Values estimated by a neural network for known or invented materials.

According to ML-r2SCAN, orthorhombic Al1 Na2 O5 Ta1 (Pnma, orthorhombic) has a hole eff. mass of 2.0 m_0.